Values estimated by a neural network for real and hypothetical materials (not calculations)

[ML-r2SCAN+rVV10] P-3m1 SiTe2(0001) on P21/c MoO2(010) (remark: this method failed a lab check): interface separation energy = 0.27 J/m2
[ML-r2SCAN+rVV10] I41/a CaMoO4(112) on P63/mmc Pt2Si3(0001) (remark: this method failed a lab check): interface separation energy = 1.25 J/m2
[ML-r2SCAN+rVV10] Pt (111) (Fm-3m) with a Xe (111) (Fm-3m) overlayer (remark: this method failed a lab check): interface separation energy = 0.36 J/m2
[ML-r2SCAN+rVV10] KF (100) (Fm-3m) with a MoC (10-11) (P-6m2) overlayer (remark: this method failed a lab check): interface separation energy = 0.60 J/m2
[ML-r2SCAN+rVV10] BAs (110) (F-43m) with a Ta2N (10-10) (P-31m) overlayer (remark: this method failed a lab check): interface separation energy = 2.85 J/m2
[ML-r2SCAN+rVV10] InGaZnO4 (11-20) (R3m) with an Al (110) (Fm-3m) overlayer (remark: this method failed a lab check): interface separation energy = 1.88 J/m2
[ML-r2SCAN+rVV10] GaSb (111)A (F-43m) with a NbAs (103) (I4_1md) overlayer (remark: this method failed a lab check): interface separation energy = 1.19 J/m2
[ML-r2SCAN+rVV10] P6/mmm ScB2(10-11) on Pm-3m BaSnO3(100) (remark: this method failed a lab check): interface separation energy = 2.87 J/m2
[ML-r2SCAN+rVV10] ScSb (100) (Fm-3m) with a B6P (10-11) (R-3m) overlayer (remark: this method failed a lab check): interface separation energy = 1.87 J/m2
[ML-r2SCAN+rVV10] CaSnO3 (010) (Pnma) with a NbN (10-10) (P-6m2) overlayer (remark: this method failed a lab check): interface separation energy = 1.72 J/m2
[ML-r2SCAN+rVV10] P63/mmc Co(0001) on P63mc AlN(11-20) (remark: this method failed a lab check): interface separation energy = 2.23 J/m2
[ML-r2SCAN+rVV10] DyNiSb (110) (F-43m) with a NdHg (110) (Pm-3m) overlayer (remark: this method failed a lab check): interface separation energy = 1.95 J/m2